Estimates from a network trained on simulations for materials that may not exist (not simulated directly)

At the ML-r²SCAN+rVV10 level, Y6Bi3Sb2Co (C2/m) shows an ω_p of 1.45 eV.

According to ML-r²SCAN, Ti4VB2S2 (P-6m2) has a shear modulus of elasticity of 121 GPa.

According to ML-r²SCAN, Ba4Ru6O18Cl (I23) has an ω_p of 0.78 eV.

According to ML-r²SCAN, Co-Si metallic glass (36 at.% Si, balance Co, density 2.694 g/cm³) (remark: a learned potential made the glass) has a static dielectric constant ε_0 of 16.2.

At the ML-r²SCAN level, Ag2HgSnS4 (I-42m) shows an average linear thermal expansion coefficient at 300 K of 4.9 ppm/K.

At the ML-r²SCAN level, SrSe2 (Pnma) shows a hole effective mass m_p* of 0.61 m0.

According to ML-r²SCAN+rVV10, amorphous Hf84B16 oxynitride with 30% N (remark: a learned potential made the glass) has a density ρ of 9.02 g/cc.

At the ML-r²SCAN level, Y5InMoN8 (R3c) shows a bulk elastic modulus of 143 GPa.